# Approximate values from a learned model for possibly hypothetical materials (not simulated directly)

ML-r2SCAN meta-GGA run on amorphous Te79La21 oxynitride with 21% N (remark: a learned potential made the glass) finished: ΔEf = -1.6 eV per atom
ML-r2SCAN meta-GGA run on amorphous As48Sc26Y26 oxide (remark: a learned potential made the glass) finished: ΔEf = -2.8 eV per atom
ML-r2SCAN+D3 run on Ga30Ge19Se51 glass (remark: a learned potential made the glass) finished: ΔEf = -0.4 eV per atom
ML-r2SCAN meta-GGA run on Si0.58Al0.38Sr0.04O1.77 glass (remark: a learned potential made the glass) finished: ΔEf = -3.0 eV per atom
ML-r2SCAN+D3 run on Ge16Se27Te57 glass (remark: a learned potential made the glass) finished: ΔEf = 0.0 eV per atom
ML-r2SCAN meta-GGA run on Si0.58Mg0.26Ta0.16O1.82 glass (remark: a learned potential made the glass) finished: ΔEf = -2.9 eV per atom
ML-r2SCAN meta-GGA run on amorphous Si51Ti49 oxide (remark: a learned potential made the glass) finished: ΔEf = -2.9 eV per atom
ML-r2SCAN+D3 run on Ge46Se46Si8 glass (remark: a learned potential made the glass) finished: ΔEf = -0.1 eV per atom
ML-r2SCAN+D3 run on amorphous Ga46As29Se13Te12 (remark: a learned potential made the glass) finished: ΔEf = -0.3 eV per atom
ML-r2SCAN meta-GGA run on amorphous Ge68Al26Mg6 oxide (remark: a learned potential made the glass) finished: ΔEf = -2.4 eV per atom
ML-r2SCAN+D3 run on Ge26Se74 glass (remark: a learned potential made the glass) finished: ΔEf = -0.1 eV per atom
ML-r2SCAN meta-GGA run on amorphous Ti42Y28Ta18Si12 oxide (remark: a learned potential made the glass) finished: ΔEf = -3.1 eV per atom